Output of a DFT surrogate for known or invented materials.

With ML-r²SCAN, we obtain for the sodium–aluminum nitride (000-1) interface an interface energy of 1.86 J m⁻².
With ML-r²SCAN, we obtain for the molybdenum disilicide–F-terminated diamond(110) interface an interface energy of -2.56 J m⁻².
Calculations on the scandium diboride–InGaAs2(001) interface with ML-r²SCAN yield an interface energy of 0.85 J m⁻².
With ML-r²SCAN, we obtain for MoNi4 on InGaP2(110) an interface energy of 0.19 J m⁻².
Calculations on the Sc5Si3–β-Ga2O3(100) interface with ML-r²SCAN yield an interface energy of -3.91 J m⁻².
With ML-r²SCAN, we obtain for the YNi3–gallium nitride (10-10) interface an interface energy of 0.67 J m⁻².
Calculations on the Ti2AlN–indium arsenide (001) interface with ML-r²SCAN yield an interface energy of -0.53 J m⁻².
Calculations on the YGa–beryllium telluride (110) interface with ML-r²SCAN yield an interface energy of -0.77 J m⁻².
Calculations on the PtZn–germanium(111) interface with ML-r²SCAN yield an interface energy of 0.60 J m⁻².
Calculations on Be2Fe on Cd2SeTe(001) with ML-r²SCAN yield an interface energy of 1.65 J m⁻².
Calculations on the silver–gallium nitride (000-1) interface with ML-r²SCAN yield an interface energy of 1.67 J m⁻².
With ML-r²SCAN, we obtain for the LuSi3–gallium nitride (0001) interface an interface energy of 0.22 J m⁻².
With ML-r²SCAN, we obtain for the osmium dioxide–cadmium telluride (001) interface an interface energy of -0.20 J m⁻².
With ML-r²SCAN, we obtain for the Rh2Ge–AlGaAs2(110) interface an interface energy of 0.59 J m⁻².
Calculations on the La3In–indium phosphide (001) interface with ML-r²SCAN yield an interface energy of -2.36 J m⁻².
With ML-r²SCAN, we obtain for the NbRh3–germanium(110) interface an interface energy of 0.30 J m⁻².